These calculated values have been blurred a little, so none is exact.

The binding energy (positive if they attract) (O_C(0) + S_C(0) → O_C–S_C(0)) for a S–O defect pair (S_C–O_C) in cubic diamond (C) (remark: O_C–S_C(0) has rearranged away from the named sites), according to approximate r²SCAN, is 6.00 eV.
The approximate r²SCAN value of the binding energy (positive if they attract) (O_N(+1) + N_i(0) → O_N–N_i(+1)) for O on N's site next to interstitial N in wurtzite AlN (P63mc) (remark: the host may rearrange around O_N–N_i(+1)) is 0.52 eV.
Entry for a vacancy–C defect pair (v_As–C_As) in cubic GaAs (remark: v_As can rearrange into a lower defect): approximate HSE06 binding energy (positive if they attract) (C_As(-1) + v_As(-1) → C_As–v_As(-2)) = -0.5 eV.
The approximate PBE0 functional places the binding energy (positive if they attract) (Na_Mg(-1) + v_Mg(0) → Na_Mg–v_Mg(-1)) for a vacancy–Na defect pair (v_Mg–Na_Mg) in rock-salt MgO at about 0.45 eV.
What does approximate r²SCAN give for the binding energy (positive if they attract) (Ti_Si(0) + H_i(-1) → Ti_Si–H_i(-1)) of a H–Ti defect pair (H_i–Ti_Si) in 4H-SiC (P63mc)? 0.86 eV.
